ML-r²SCAN, quasi-harmonic to first order predicts that HgPd4Pm (F-43m) has a mean linear thermal expansion coefficient at 300 K from r2SCAN of 13 ppm/°C.
ML-r²SCAN, quasi-harmonic to first order predicts that Zn3Ca5O8 (P4/mmm) has a mean linear thermal expansion coefficient at 300 K from r2SCAN of 15 ppm/°C.
ML-r2SCAN meta-GGA gives Co7Ti (P-6m2) an average linear thermal expansion coefficient at 300 K of 12 ppm/°C.
ML-r²SCAN, quasi-harmonic to first order gives PdCa2 (I4/mmm) a mean linear thermal expansion coefficient at 300 K from r2SCAN of 17 ppm/°C.
ML-r²SCAN, quasi-harmonic to first order gives Hg9CoSb5 (P2_1/c) a mean linear thermal expansion coefficient at 300 K from r2SCAN of 18 ppm/°C.
ML-r2SCAN meta-GGA gives PdMgSr3O6 (R-3c) an average linear thermal expansion coefficient at 300 K of 12 ppm/°C.
ML-r²SCAN, quasi-harmonic to first order predicts that Sn8Np7SbN8O16 (C2/c) has a mean linear thermal expansion coefficient at 300 K from r2SCAN of 8 ppm/°C.
ML-r²SCAN, quasi-harmonic to first order predicts that Rh6Fe5Cr (Immm) has a mean linear thermal expansion coefficient at 300 K from r2SCAN of 10 ppm/°C.
ML-r2SCAN meta-GGA predicts that Al3Ti3Dy2Ge5 (P3m1) has an average linear thermal expansion coefficient at 300 K of 11 ppm/°C.
ML-r²SCAN, quasi-harmonic to first order gives Cu7Ag (I4/mmm) a mean linear thermal expansion coefficient at 300 K from r2SCAN of 16 ppm/°C.
ML-r²SCAN, quasi-harmonic to first order predicts that Ta3NaO8 (P2_1/c) has a mean linear thermal expansion coefficient at 300 K from r2SCAN of 7 ppm/°C.
ML-r²SCAN, quasi-harmonic to first order predicts that SnLa2N (Cccm) has a mean linear thermal expansion coefficient at 300 K from r2SCAN of 10 ppm/°C.
ML-r²SCAN, quasi-harmonic to first order gives BeTa2Sc3B9 (P6/mmm) a mean linear thermal expansion coefficient at 300 K from r2SCAN of 6 ppm/°C.
ML-r²SCAN, quasi-harmonic to first order gives Ni3RuSi8 (Pm-3m) a mean linear thermal expansion coefficient at 300 K from r2SCAN of 9 ppm/°C.
ML-r²SCAN, quasi-harmonic to first order predicts that Sr3Cu4As4 (Immm) has a mean linear thermal expansion coefficient at 300 K from r2SCAN of 18 ppm/°C.
ML-r2SCAN meta-GGA gives TiPbO4 (P-1) an average linear thermal expansion coefficient at 300 K of 7 ppm/°C.